# Predictions of a model fitted to DFT for possibly hypothetical materials

α-In2Se3 monolayer (octahedral indium down) on a rhodium ditelluride electrode by ML-r2SCAN+rVV10 with HSE06 band edges (remark: this method failed a lab check) -> Schottky barrier to the conduction band -0.1 eV
Ti3Ru2Ag2 in P-3m1 by ML-r²SCAN -> estimated band-gap energy 0.0 eV
β-Al1.5In0.5O3/β-Al0.75In0.25GaO3 heterojunction (substrate: β-Al2O3(010)) by an ML model of a dielectric-dependent hybrid + SOC (remark: this method failed a lab check) -> conduction band offset E_c(β-Al0.75In0.25GaO3) − E_c(β-Al1.5In0.5O3) -0.3 eV
In0.25Ga0.75As0.375P0.625/Si0.78125Ge0.21875 heterojunction (substrate: Si0.25Ge0.75(001)) by ML-HSE06 + SOC (remark: this method failed a lab check) -> valence band offset E_v(In0.25Ga0.75As0.375P0.625) − E_v(Si0.78125Ge0.21875) -0.2 eV
HgSb2O6 in P-42m by ML-r²SCAN -> directionally averaged lattice thermal conductivity κ_l at 300 K for a monoisotopic composition (Peierls–Boltzmann equation, r2SCAN) 5 W/m·K
AgAlO2 in I-42d, Ag migration by the vacancy mechanism, charge: 1, path: the easiest by ML-r2SCAN+rVV10 on a learned potential's paths -> migration energy ΔE_m 0.3 eV
amorphous Zn68Ga20Si7Ge5 oxide by ML-r2SCAN+rVV10 (remark: a learned potential made the glass) -> elastic modulus 90 GPa
hafnium oxide (110) (polar orthorhombic hafnia type) with an iron(110) overlayer by ML-r2SCAN+rVV10 (remark: this method failed a lab check) -> separation work 2.0 J m⁻²
amorphous Se0.56As0.24Si0.2 by ML-r2SCAN+rVV10 (remark: a learned potential made the glass) -> formation energy E_f -0.2 eV atom⁻¹
Na3CaFe2(PO4)3 in P-1 by ML-r2SCAN+U and HSE06 -> total (electronic + ionic) dielectric constant 10
Tm2Au4O9 in P4_2/mnm by ML-HSE06, on the structure from r2SCAN -> high-frequency dielectric constant (HSE06) 5.2
CdAs2 in P43212, Cd migration by the vacancy mechanism, charge: 2, path: the easiest by ML-HSE06 on a learned potential's paths -> migration energy ΔE_m 0.7 eV